PdS5O15 (Pm) | ML-r2SCAN+rVV10 | K_0: 18.7 GPa
La2O2Te (I4/mmm) | ML-HSE06 hybrid DFT | total (electronic + ionic) dielectric constant: 21.8
P-3m1 Rb2PtC2(10-10)/R-3m RbTmS2(10-14) interface | ML-r2SCAN+rVV10 with HSE06 band edges (remark: 4f levels left out) | hole barrier from Rb2PtC2 into RbTmS2: 2.75 eV
thulium osmium telluride (Tm4OsTe) (Pnma) | ML-GGA-PBEsol | modulus of rigidity (G): 31.9 GPa
In0.5Al0.1875Ga0.3125As/AlAs interface, strained to AlAs0.625Sb0.375 (110) | ML-HSE06 + spin-orbit coupling (remark: this method failed a lab check) | hole barrier from In0.5Al0.1875Ga0.3125As into AlAs: 0.36 eV
barium iron nickel silicide (BaFeNiSi2) (I-4m2) | ML-r2SCAN meta-GGA | modulus of rigidity (G): 40.4 GPa
indium gallium telluride (InGaTe2) (Pnma), substitutional As on the Te site (As_Te) | ML-r2SCAN with HSE06 band edges (remark: further charges may be stable) | (0/−) CTL above the VBM: 0.05 eV
Ra4(CN2)N2 (Ima2) | ML-r2SCAN meta-GGA | high-frequency dielectric constant: 5.84
intermetallic Pd2NiZn2 (P3m1) | ML-DFT-LDA | estimated band gap: 0.00 eV
scandium molybdenum oxide (Sc2MoO6) (C2/c) | ML-r2SCAN+U | K_0: 140 GPa
non-crystalline tungsten aluminum silicon oxide (Al/(W+Al+Si) = 0.09, Si/(W+Al+Si) = 0.03) | ML-r2SCAN+rVV10 (remark: a learned potential made the glass) | Young modulus: 38.3 GPa
ZnAl2SiN4 (P21) | ML-r2SCAN meta-GGA | total (electronic + ionic) dielectric constant: 8.7
Au3In on top of AlGaN2(0001) | ML-r2SCAN with HSE06 band edges (remark: this method failed a lab check) | electron barrier height: 1.66 eV
Li3Y3BeW2O13 (P-1) | ML-HSE06 hybrid DFT | estimated band gap: 4.86 eV
AgAsSe (Pna2_1) | ML-r2SCAN+rVV10 | conduction-band effective mass: 0.35 m_0
CdSnSbP (Cc), Li on Cd's site | ML-r2SCAN+rVV10 with HSE06 band edges (remark: further charges may be stable) | (0/−) CTL above the VBM: 0.01 eV
non-crystalline hafnium aluminum silicon oxide (Al/(Hf+Al+Si) = 0.34, Si/(Hf+Al+Si) = 0.18) | ML-r2SCAN with HSE06's shift (remark: a learned potential made the glass; this method failed a lab check) | estimated E_Tauc: 5.83 eV
amorphous Ge31Te46As23 | ML-r2SCAN+D3 (remark: a learned potential made the glass) | formation energy: 0.08 eV/atom
monolayer BiOI on NiSi2(111) | ML-r2SCAN+rVV10 with HSE06 band edges (remark: this method failed a lab check) | electron barrier height: -0.25 eV
CdGa2Se2S2 (P-3m1) | ML-r2SCAN+rVV10 | modulus of rigidity (G): 19.4 GPa
P63/mmc Al5C3N(0001) on P63/mmc Zr(0001) | ML-r2SCAN+rVV10 (remark: this method failed a lab check) | W_sep: 2.31 J m⁻²
intermetallic WMnNi (Imma) | ML-r2SCAN meta-GGA | estimated band gap: 0.00 eV
I-42m Cu2ZnGeSe4(001) contacted by Fm-3m Cu(100) | ML-r2SCAN+rVV10 with HSE06 band edges (remark: this method failed a lab check) | electron barrier height: 0.14 eV
C2/m AlNbO4(001) contacted by I4_1/amd Sn(100) | ML-r2SCAN+rVV10 with HSE06 band edges (remark: this method failed a lab check) | electron barrier height: 0.71 eV